At the ML-r2SCAN level, Li1 N4 Th2 Y1 in C2/m shows a hole effective mass mp* of 1.05 m₀.